README: all listed values are machine-learned estimates of what the stated method would give and should not be cited as calculations or measurements. Some random noise has been added.

The estimated DFT (r2SCAN) number for the relaxed film-substrate work of separation of the In(101)/Ni2Si(210) junction incorporating 0.42 ML of boron (remark: not checked against measurements) is 1.36 J m-2.
Density functional theory with estimated hybrid DFT (HSE06) puts the complex binding energy (neutral defects, energy cost of separating the pair) for the (Ni_Al–P_As) defect complex in B3 aluminum arsenide at 0.4 eV.
Estimated r²SCAN+rVV10 relaxed work of separation (cost per unit area of detaching the film, with the impurity on the more favourable face) for the interface between Ag(001) and Ti-terminated Ti5Si3(0001) containing 13.6 atoms of fluorine per square nanometre (remark: this method has passed no lab check, and failed one on pairs that react): 0.6 J m-2.
Our estimated hybrid DFT (HSE06) estimate of the incremental interstitial binding energy for one boron atom in an interstitial position attached to a single S3V defect in diamond-cubic Ge (Fd-3m, #227) (remark: all defects neutral) is 1.66 eV.
Entry for a single niobium adatom in the first coordination shell of an adsorbed oxygen atom in ML MoSe2 (remark: all defects neutral): estimated hybrid DFT (HSE06) pairwise binding energy = 3.3 eV.
Applied to interstitial Ag next to interstitial Ru in HfSiO4 (I41/amd), estimated hybrid DFT (HSE06) gives the association energy (energy cost of separating the pair) for neutral pair from neutral constituents as 0.2 eV.
For one beryllium atom in place of a host Si atom at the plane of contact between MgPd and Si(111) (remark: an idealized interface), the estimated DFT (r2SCAN) segregation energy (final minus initial energy as the dopant leaves the semiconductor interior for the best interface site) is about -1.50 eV.
The short answer is that the estimated hybrid DFT (HSE06) pairing energy (neutral defects, > 0 is attractive) for interstitial vanadium next to interstitial Zr in α-quartz SiO2 (P3221) is 0.91 eV.
Within estimated r²SCAN+rVV10, the interfacial work of separation for a layer of Ta(110) on a substrate of baddeleyite-type HfO2(001) with 5.7 chromium atoms per square nanometre sandwiched between them (remark: this method failed a lab check: a work of adhesion's change between two substrates) comes to 2.0 J m-2.
With estimated r²SCAN+rVV10, the relaxed film-substrate work of separation for Pt(111) on ZnO(11-20) with carbon at an areal density of 2.3 nm^-2 between them (remark: this method failed a lab check: a work of adhesion's change between two substrates) is 1.8 J m-2.
In this work, the relaxed work of adhesion for Al(111) on TiSi-terminated Ti5Si3(0001) with a sheet density of 1.3e15 sulfur atoms per cm² between them (remark: this method has passed no lab check, and failed one on pairs that react) at the estimated r²SCAN+rVV10 level is 2.2 J m-2.
Entry for a vacancy of N next to P on N's site in BN (F-43m): estimated hybrid DFT (HSE06) E_b (positive if bound) for neutral defects = about 1.7 eV.
Estimated hybrid DFT (HSE06) | an O_{i}-Sb_{Al} pair in AlN | E_bind for neutral pair from neutral constituents (positive = bound) | about 3.43 eV
Here the incremental binding energy (separate cluster and interstitial minus the combined complex, all neutral) for the Ti_i defect added to a single N3V defect in diamond-cubic Ge (Fd-3m) is given by estimated hybrid DFT (HSE06) as about 4.0 eV.
Estimated interstitial binding energy (relative to the existing neutral cluster and a distant neutral interstitial, positive if bound) for diamond-cubic germanium (Fd-3m, cubic) containing an extra carbon atom between lattice sites attached to a single B2V defect (estimated hybrid DFT (HSE06)): 4.6 eV.
For the total binding energy (fully separated minus clustered, neutral charge states throughout) for a vacant site bordered by one C and two P in substitutional positions in α-germanium, the estimated hybrid DFT (HSE06) value is about 3.1 eV.
At the estimated hybrid DFT (HSE06) level, the E_bind (neutral pair from neutral constituents, energy cost of separating the pair) for interstitial Ti next to interstitial Zn in Cu2O (Pn-3m) is about 1.60 eV.
Note that the estimated hybrid DFT (HSE06) interstitial-to-cluster binding energy for the Cu_i defect held at a vacant site bordered by two Se in substitutional positions in diamond-cubic Ge (Fd-3m, no. 227) (remark: all defects neutral) is 2.78 eV.
